Formula & Symmetry & System & Method & Remark & Result \\
\hline
Au(111) on CeO2(110) (fluorite structure) & - & - & ML-r2SCAN+rVV10 with HSE06 band edges & - & n-type SBH 1.5 eV \\
NaLa2ZnCr2FeO11 & C2/m & at T = 300 K & ML-r²SCAN & - & isotopically pure lattice thermal conductivity 2.7 W/(m·K) \\
Ra2AuCaO4 & P4/mmm & - & ML-r²SCAN & - & estimated band gap 0.3 eV \\
melt-quenched amorphous BaTaOx (Ba:Ta = 51:49) & - & - & ML-r2SCAN+rVV10 & a learned potential made the glass & ρ 6.5 g/cm³ \\
YMg4Ni & Pmma & - & ML-r²SCAN & - & shear modulus G 26 GPa \\
Ti3Cu4Sn4 & I-42m & Ti vacancy & ML-HSE06 & further charges may be stable & E(0/-1) - E_VBM 0.2 eV \\
Pnma Sb2S3(100) on Fm-3m CaO(100) & - & - & ML-r2SCAN+rVV10 with HSE06 band edges & - & valence band offset (Sb2S3 relative to CaO) 0.3 eV \\
Mn3In/a-Al2O3 & - & - & ML-r²SCAN & a learned potential made the glass; this method failed a lab check & effective work function 4.2 eV \\
Ru2Si contact to gallium nitride (0001) & - & - & ML-r2SCAN with HSE06 band edges & this method failed a lab check & n-type SBH 1.2 eV \\
Fdd2 PtF4(110) on Pm-3m LaCd(111) & - & - & ML-r2SCAN+rVV10 & this method failed a lab check & work per unit area to separate the interface into two free surfaces 5.3 J m-2 \\
iron(110)/lanthanum phosphate (010) (monazite type) & - & - & ML-r2SCAN+rVV10 with HSE06 band edges & - & n-type SBH 3.2 eV \\
Y2ZrS5 & Pnma & - & ML-r2SCAN+rVV10 & - & shear modulus G 51 GPa \\
Zn7P10 & Fdd2 & point defect C(P), defect formation energy minimized over growth conditions & ML-r2SCAN with HSE06 band edges & further charges may be stable & defect formation energy E^f for a mid-gap Fermi level 1.8 eV \\
Sc2S3 & P63mc & - & ML-r2SCAN+D4 & - & shear modulus G 32 GPa \\
Y3Si5 contact to CdZnTe2(110) & - & - & ML-r²SCAN & - & interface energy per unit area 0.0 J m-2 \\
(10-14) ordered Mg0.5Hg0.5Se surface & R3m & - & ML-r²SCAN & - & E_surf 0.4 J m-2 \\